These calculated values have been blurred a little, so none is exact

[approximate DFT-HSE06] β-Si3N4 (space group P63/m), Ge on Si's site next to a vacancy of N: binding energy (positive if they attract) (Fermi level at mid-gap) = 1.43 eV
[approximate DFT-HSE06] monoclinic zirconia, missing zirconium atom complexed with a fluorine dopant on an oxygen site (remark: the host may rearrange around F_O–v_Zr(0); F_O–v_Zr can rearrange into a lower defect; the host may rearrange around v_Zr(0); v_Zr can rearrange into a lower defect): binding energy (positive if they attract) (between neutral defects) = 4.44 eV
[approximate DFT-HSE06] monoclinic hafnium oxide, nitrogen dopant on an oxygen site complexed with a fluorine dopant on an oxygen site (remark: at or just beyond a band edge in HSE06): transition level above valence band (-1/-2) = 5.67 eV
[approximate DFT-HSE06] InGaZnO4 (space group P2/m), Al on Ga's site next to a vacancy of O, an ordered alloy: binding energy (positive if they attract) (Al_Ga(0) + v_O(0) → Al_Ga–v_O(0)) = -0.19 eV
[approximate DFT-r2SCAN] fluorite-type cobalt disilicide, diffusion of the Nb_Co-V_Co complex: migration barrier (in all three dimensions) = 2.69 eV
[approximate DFT-HSE06] α-quartz silica (space group No. 154), missing oxygen atom complexed with a carbon dopant on an oxygen site (remark: C_O–v_O(+1) has rearranged away from the named sites; C_O–v_O(0) has rearranged away from the named sites): transition level above valence band (+1/0) = 3.75 eV
[approximate DFT-HSE06] zinc-blende gallium arsenide, carbon dopant on an arsenic site complexed with an arsenic antisite on the gallium site: binding energy (positive if they attract) (Fermi level at the valence band's top) = 0.73 eV
[approximate DFT-r2SCAN] zinc-blende ZnTe, diffusion of interstitial hafnium, singly positive, unpaired electrons: 3 (remark: The search reached its limit of time before it had tried every likely hop, so a lower path is likelier than usual; If the spin changes on the way, to 1 unpaired electrons, the barrier in r2SCAN could be as low as 0.99 eV): migration barrier (in all three dimensions) = 1.63 eV